# Predictions of a model fitted to DFT for known or invented materials

Formula & Method & Result \\
\hline
tetragonal K$_{2}$HgO$_{2}$(001) deposited on stannite Cu$_{2}$CdGeTe$_{4}$(001) & ML-r²SCAN+rVV10 with HSE06 band edges & valence-band edge of K$_{2}$HgO$_{2}$ above that of Cu$_{2}$CdGeTe$_{4}$ -1.23 eV \\
tetragonal XeF$_{2}$(101) deposited on orthorhombic SrZrO$_{3}$(010) & ML-r²SCAN+rVV10 with HSE06 band edges & valence-band edge of XeF$_{2}$ above that of SrZrO$_{3}$ -1.78 eV \\